Every entry in this file is a machine-learned estimate of what the listed functional would return, not a calculated or measured result. Some random noise has been added.

Note on Bi on O's site next to Mo on Sn's site in alpha-SnO (P4/nmm): binding energy (positive if they attract) (between neutral defects) with ML-predicted DFT-HSE06 is 0.5 eV.
Estimated segregation energy (negative when the best interface site is more stable than a site inside the semiconductor) for an extra O atom between lattice sites at the interface of TaRh3 on Si(110) (remark: an idealized interface) (ML-predicted DFT-r2SCAN): -0.1 eV.
The ML-predicted DFT-r2SCAN data give the relaxed film-substrate work of separation for the Ag(111)/Pd2Si(11-21) interface with an amount of Si equivalent to 1/2 ML (remark: not checked against measurements) as 1.3 J/m^2.
Result for the ZrSi2 (C49)/Si(110) interface with Al on a host lattice site (remark: an idealized interface), ML-predicted DFT-r2SCAN level, interfacial dopant segregation energy: -0.95 eV.
Property: dopant segregation energy (positive if the dopant prefers the semiconductor interior to every interface site); system: an interface between Pt2Ge (Fe2P type) and Ge(001) containing interstitial Sc (remark: an idealized interface); ML-predicted DFT-r2SCAN value: -2.6 eV.
For P on W's site next to interstitial B in 2H-WSe2 (P63/mmc), ML-predicted DFT-HSE06 gives the binding energy (positive if they attract) (between neutral defects) as about 3.5 eV.
Note on an extra W atom between lattice sites at the boundary between Ge(111) and a film of Bi (remark: an idealized interface): segregation energy per dopant atom with ML-predicted DFT-r2SCAN is -1.72 eV.
We consider Ir(111) in contact with Sr-terminated SrHfO3(010) across an interface containing 1.0e15 atoms/cm² of Mg (remark: this method failed a lab check: a work of adhesion's change between two substrates), for which the ML-predicted r²SCAN+rVV10 relaxed adhesion energy (work per area to split the interface, minimized over which surface keeps the impurity) is about 1.05 J/m^2.
In the case of a complex of interstitial silver and substitutional barium on the indium site in CuAu-I ordered GaInAs₂ (alloy with ordered site occupancy), the E_bind (positive if bound) for neutral defects from ML-predicted DFT-HSE06 is 1.55 eV.
Next is interstitial Cr at the boundary between Si(111) and a film of Re (remark: an idealized interface), where ML-predicted DFT-r2SCAN puts the segregation energy per dopant atom at -2.1 eV.
For the dopant segregation energy of an interface between MoIr3 and SiGe(001) containing one Ag atom in an interstitial position (remark: an idealized interface), ML-predicted DFT-r2SCAN yields -1.9 eV.
ML-predicted DFT-r2SCAN puts the relaxed work of separation (cost per unit area of detaching the film, with the impurity on the more favourable face) for Fe(110) on BaO-terminated BaTiO3(001) with P at a dose of 1.3e15 cm^-2 between them (remark: not checked against measurements) at 0.6 J/m^2.
Using ML-predicted DFT-r2SCAN, we find that the work of separation (relaxed separated slabs minus the joined interface, per unit area, with the impurity on its preferred side) for the Nb(110)/La2O3(0001) interface after the addition of 4.3e14 atoms/cm² of S (remark: not checked against measurements) is 1.21 J/m^2.
The binding energy (positive if they attract) (between neutral defects) obtained with ML-predicted DFT-HSE06 for a complex of Cl incorporated on the O sublattice and Hf in an interstitial position in cubic scandium(III) oxide (#206) is -1.2 eV.
We report the ML-predicted DFT-HSE06 binding energy (positive if they attract) (between neutral defects) for the $\mathrm{H_{i}}$–$\mathrm{Hf_{i}}$ center in cubic ZnS as 2.2 eV.
